Estimates, from a fitted model

Columns: ML-estimated resistivity [μΩ cm]; ML-estimated formation enthalpy [eV per atom]
SiBi [Fm-3m] | 40.8 0.09
TaTe1.15Se0.85 [C2/m] | 228 -0.61
La0.26Lu0.74As | 105 -1.6
YbNi0.15SnPd1.85 | 59 -0.8
OVPt3 | 91 -0.78
CeB2Pd2 | 69 -0.60
Ge0.08Ir0.97Te1.92 | 192 -0.33
EuOTe | 195 -2.4